Approximate values from a learned model for possibly hypothetical materials (not calculations).

When Tl₃OCl in P6₃/mmc, no. 194 (at 300 K) is calculated with ML-r²SCAN+rVV10, the isotopically pure lattice thermal conductivity is 0.82 W/(m K).